Learned estimates of DFT results for possibly hypothetical materials (not simulated directly)

compound & space group & method & bulk resistivity at room temperature [uOhm cm] \\
\hline
Ca3SnSrTl3 & Cmcm & ML-r2SCAN & 62 \\
Cs2PdAg2 & Immm & ML-r2SCAN & 31.6 \\
CrN2Na & P-3 & ML-PBEsol & 80 \\
MnGa & Pnma & ML-PBEsol & 26.4 \\
In8La3Y9 & Immm & ML-r2SCAN & 136 \\
In11Sr3 & Immm & ML-r2SCAN & 38.1 \\
V5B6 & Cmmm & ML-PBEsol & 11.1 \\
Ag11Au3In3Si2Ti3 & Fm-3m & ML-r2SCAN & 60 \\
GePtSi & Cmcm & ML-r2SCAN & 26.6 \\
GeIr2Li & Fm-3m & ML-r2SCAN & 3.95 \\
Mg6NSc2 & P-3m1 & ML-r2SCAN & 16.6 \\
ordered AlCo2Si1.5Ge1.5Rh2 & R3 & ML-r2SCAN & 38.6 \\